## EuNiSb [P6₃/mmc]
ML-GGA-PBEsol results
electrical resistivity at 300 K: 33 μΩ·cm

## germanium [I4₁/amd], dilute W solute
ML-r²SCAN results
solution energy E_sol (elemental solute reference): 2.3 eV

## V4InC2P [P-6m2], neutral C vacancy, C-rich
ML-r²SCAN results
defect formation energy: 1.9 eV

## P42/mnm FeGa3(001) on Fm-3m Rb2TeCl6(110)
ML-r²SCAN+rVV10 with HSE06 band edges results
valence band offset of FeGa₃ with respect to Rb₂TeCl₆: 1.9 eV

## I41/a BaAu2O4(110) on I-42d CdSnP2(110)
ML-r²SCAN+rVV10 results
remark: this method failed a lab check
ideal work of separation: 2.2 J m⁻²

## Hf₃Co₂Ni [Cmmm], neutral Ni-site vacancy, Ni-rich limit
ML-r²SCAN results
defect formation energy: 1.6 eV

## Ta (110) deposited on β-gallia-structured Ga₂O₃ (010)
ML-r²SCAN+rVV10 results
remark: this method failed a lab check
ideal work of separation: 3.5 J m⁻²

## aluminium carbide [R3̄m], B-for-C substitution, growth conditions giving the lowest defect formation energy
ML-r²SCAN with HSE06 band edges results
remark: further charges may be stable
formation energy ΔEf with the Fermi level at the center of the bandgap: 0.2 eV

## FeMn₃I₈ [R3̄m]
ML-HSE results
estimated bandgap: 2.5 eV

## Lu₆V₃SbO₁₈ [P2₁]
ML-r²SCAN results
conduction-band effective mass: 12 mₑ

## CsCuO₂F₄ [C2/m]
ML-r²SCAN+rVV10 results
shear modulus G: 9 GPa

## LaGaSe3/NaSbO3 on NdGaO3(001)
an ML model of a dielectric-dependent hybrid with spin–orbit coupling results
remark: this method failed a lab check
conduction band offset of NaSbO₃ with respect to LaGaSe₃: -1.5 eV